| Formula | Method | Electron barrier [eV] |
|---|---|---|
| ZnF2(100) (rutile structure)/CuAu(101) interface | ML-r²SCAN+rVV10 with HSE06 band edges | 1.44 |
| Ir(111) on YTaO4(−111) (M′-fergusonite structure) | ML-r²SCAN+rVV10 with HSE06 band edges | 2.41 |